AcSbS3 (I4mm), (001) surface
functional: ML-r2SCAN+rVV10
IP: 5.30 eV